formula & method & remark & energy of formation ΔE$_f$ [eV per atom] \\
\hline
a-Zr$_{0.82}$Hf$_{0.18}$O$_{1.455}$N$_{0.364}$ & ML-r²SCAN+rVV10 & a learned potential made the glass & -3.24 \\
a-P$_{28}$Te$_{45}$Se$_{27}$ & ML-r²SCAN+rVV10 & a learned potential made the glass & 0.10 \\
amorphous Sb41Se24S35 & ML-r²SCAN+rVV10 & a learned potential made the glass & -0.19 \\
amorphous Zr30Hf26Si24La20 oxide & ML-r²SCAN+rVV10 & a learned potential made the glass & -3.55 \\